# A fitted model's guesses for known or invented materials

ML-DFT (r2SCAN) gives the largely disordered BeMo–ZrO₂ interface (remark: a learned potential made the glass) a work of separation with slabs frozen at the interface geometry of 3.1 J/m^2. ML-r2SCAN with HSE06's shift predicts that amorphous Al84P9Mg7 oxynitride with 28% N (remark: a learned potential made the glass; this method failed a lab check) has an estimated optical band gap Eg from the Tauc plot of 4.8 eV. ML-r2SCAN+U gives the (11-2) surface of Sb2O2(C2O4) (C2/m) (from the bulk band edges) an ionisation energy of 6.3 eV. ML-r2SCAN+rVV10 gives the Sb₂Te₂Se(0001) (R3̄m)/InSe(0001) (P6̄m2) interface (remark: this method failed a lab check) a work of interfacial separation of 0.2 J/m^2. ML-r2SCAN with HSE06's shift predicts that amorphous Ag₇₄In₂₆ (remark: a learned potential made the glass; this method failed a lab check) has an estimated optical band gap Eg from the Tauc plot of 1.9 eV. ML-DFT (r2SCAN) predicts that the crystalline Hf₃WN₄–Al₂O₃ interface (remark: a learned potential made the glass) has a work of separation with slabs frozen at the interface geometry of 1.1 J/m^2. ML-r2SCAN+rVV10 with HSE06 band edges gives Mg on Ca's site in Ca2MgBi2 (Cmc21) (in the growth that favours it most) (remark: further charges may be stable) a defect formation energy with EF halfway between the VBM and CBM of 0.4 eV. ML-DFT (r2SCAN) gives the AlGaAs₂(001)–RhAs interface an interface energy of 0.8 J/m^2. ML-DFT (r2SCAN) gives amorphous Si68Al26La6 oxide (remark: a learned potential made the glass) an estimated Eg including tail states of 4.4 eV. ML-DFT (r2SCAN) predicts that C₃H₃Cu₃I₃N₃ (Pnma, #62) has an electronic part of the relative permittivity (εel) of 4.4. ML-r2SCAN+rVV10 predicts that amorphous In₈₂Mo₁₈ (ρ = 2.272 g/cm³) (remark: a learned potential made the glass) has a ΔEf of 0.2 eV/atom. ML-hybrid DFT (HSE06) gives a CuK₂S₄V(311) slab (Fddd, #70) (from the bulk band edges) an ionisation energy of 5.5 eV.